Estimates for ideal, clean interfaces

We ran estimated r2SCAN+rVV10 on P21/m TaSe3(10-1) on Fm-3m Co(100) and found that its work of separation W_sep is 1.3 J/m2.
When tantalum diarsenide (101̄) with a lithium (100) overlayer is calculated with estimated r2SCAN+rVV10, the work of separation W_sep is 2 J/m2.
When tantalum diboride (0001) with a Ta₃AlC₂ (0001) overlayer is calculated with estimated r2SCAN+rVV10, the work of separation W_sep is 6.6 J/m2.
When Fd-3m LaNi2(111) on P-31c Ti3O(0001) is calculated with estimated r2SCAN+rVV10, the work of separation W_sep is 3 J/m2.
We ran estimated r2SCAN+rVV10 on beryllium telluride (111)B with a TiW (111) [bcc (111)] overlayer (remark: this method failed a lab check: work of separation) and found that its work of separation W_sep is 2.4 J/m2.
When the gold (111)/V-terminated trivanadium silicide (111) interface is calculated with estimated r2SCAN+rVV10 (remark: this method has passed no lab check, and failed one on pairs that react), the work of separation W_sep is 3.4 J/m2.
When RbLaO₂ (101̄4) with a platinum (100) overlayer is calculated with estimated r2SCAN+rVV10 (remark: this method failed a lab check: work of separation), the work of separation W_sep is 1.2 J/m2.
We ran estimated r2SCAN+rVV10 on Cr₅B₃ (101) with a titanium monoboride (101) overlayer and found that its work of separation W_sep is 5.2 J/m2.
When hexagonal carbon (0001) with a niobium digermanide (0001) overlayer is calculated with estimated r2SCAN+rVV10, the work of separation W_sep is 0.5 J/m2.
We ran estimated r2SCAN+rVV10 on molybdenum mononitride (101̄0) with a CuAl (001) overlayer and found that its work of separation W_sep is 3 J/m2.
When zinc selenide (110) with a dimolybdenum boride (001) overlayer is calculated with estimated r2SCAN+rVV10 (remark: this method failed a lab check: work of separation), the work of separation W_sep is 2.3 J/m2.
We ran estimated r2SCAN+rVV10 on Fm-3m BaF2(110) on R-3m SnSb2Te4(0001) and found that its work of separation W_sep is 0.2 J/m2.
When nickel (100) with a hafnium carbide (100) overlayer is calculated with estimated r2SCAN+rVV10, the work of separation W_sep is 3.1 J/m2.
We ran estimated r2SCAN+rVV10 on the silver (001)/tungsten monoboride (110) interface (remark: this method has passed no lab check, and failed one on pairs that react) and found that its work of separation W_sep is 2.2 J/m2.
When ZrPtGe (101) with a praseodymium dihydride (111) overlayer is calculated with estimated r2SCAN+rVV10, the work of separation W_sep is 2.1 J/m2.
We ran estimated r2SCAN+rVV10 on P4132 Ta3Al2C(110) on Pnma SrY2O4(001) (remark: this method failed a lab check: work of separation) and found that its work of separation W_sep is 2 J/m2.
When beryllium oxide (101̄0) with a zirconium nitride (100) overlayer is calculated with estimated r2SCAN+rVV10 (remark: this method failed a lab check: work of separation), the work of separation W_sep is 1 J/m2.
When Ba₂PCl (101̄4) with a lithium phosphate (100) overlayer is calculated with estimated r2SCAN+rVV10, the work of separation W_sep is 0.8 J/m2.
When mercury polonide (100) with a cobalt disilicide (111) overlayer is calculated with estimated r2SCAN+rVV10, the work of separation W_sep is 1.3 J/m2.
We ran estimated r2SCAN+rVV10 on bismuth oxide (101̄) with a cobalt digermanide (201) overlayer (remark: this method failed a lab check: work of separation) and found that its work of separation W_sep is 0.5 J/m2.
When palladium (110) with a Ru₂Si (010) overlayer is calculated with estimated r2SCAN+rVV10, the work of separation W_sep is 3.9 J/m2.
We ran estimated r2SCAN+rVV10 on the antimony (0001)/B-terminated niobium diboride (0001) interface (remark: this method has passed no lab check, and failed one on pairs that react) and found that its work of separation W_sep is 0.9 J/m2.
When barium hydride chloride (001) with a Zr₉S₂ (001) overlayer is calculated with estimated r2SCAN+rVV10 (remark: this method failed a lab check: work of separation), the work of separation W_sep is 0.7 J/m2.
When BaAgSb (0001) with a Ti₂InN (0001) overlayer is calculated with estimated r2SCAN+rVV10 (remark: this method failed a lab check: work of separation), the work of separation W_sep is 0.7 J/m2.
We ran estimated r2SCAN+rVV10 on potassium hexafluorosilicate (111) with a tantalum disilicide (0001) overlayer (remark: this method failed a lab check: work of separation) and found that its work of separation W_sep is 0.4 J/m2.
When yttrium oxyfluoride (0001) with a platinum (110) overlayer is calculated with estimated r2SCAN+rVV10 (remark: this method failed a lab check: work of separation), the work of separation W_sep is 0.5 J/m2.
We ran estimated r2SCAN+rVV10 on palladium diselenide (001) with a PaAs₂ (001) overlayer (remark: this method failed a lab check: work of separation) and found that its work of separation W_sep is 1 J/m2.
When thulium oxide (110) with a Nb₃Te (110) overlayer is calculated with estimated r2SCAN+rVV10 (remark: this method failed a lab check: work of separation), the work of separation W_sep is 2.6 J/m2.
We ran estimated r2SCAN+rVV10 on Bi₂GeTe₄ (0001) with a Cu₂SiS₃ (010) overlayer and found that its work of separation W_sep is 0.3 J/m2.
We ran estimated r2SCAN+rVV10 on rhodium (111) with a Ti₂AlN (0001) overlayer and found that its work of separation W_sep is 6.2 J/m2.
When MnIr (101) with a HfRu (110) overlayer is calculated with estimated r2SCAN+rVV10, the work of separation W_sep is 4.4 J/m2.
When P63/mcm Zr5Ge3(0001) on P-3m1 SrZn2P2(0001) is calculated with estimated r2SCAN+rVV10 (remark: this method failed a lab check: work of separation), the work of separation W_sep is 2.2 J/m2.